# Estimates from a network trained on simulations for materials that may not exist

PtInSi (P4/nmm), (101) surface | ML-RPBE | E_ads(H) from RPBE -0.18 eV
Cs2NaNbS4 (P-1) | ML-hybrid DFT (HSE06) | electronic dielectric constant 3.56
Na2MnIrBr8 (P-3m1) | ML-r²SCAN+rVV10 | predicted band gap 0.00 eV
Y4F3Si (P4/mmm, tetragonal), (104) surface plane | ML-DFT (r2SCAN) | work function φ 2.87 eV
amorphous Sn–Si–Zn–In–O (13.9 at.% Sn, 12 at.% Si, 8.4 at.% Zn, 2.2 at.% In and 63.5 at.% O) | ML-r²SCAN+rVV10 (remark: a learned potential made the glass) | energy of formation from the elements -2.13 eV per atom
Gd2W4O15 (P21/c) | ML-r²SCAN+U | shear modulus μ 24.8 GPa
largely disordered Tc3Pb/amorphous hafnium oxide stack, interfacial oxygen 7 nm⁻² | ML-DFT (r2SCAN) (remark: a learned potential made the glass; this method failed a lab check) | EWF 5.07 eV
amorphous Al67Ta26Ti7 oxide | an ML model of a learned potential | mass per unit volume 4.57 g cm⁻³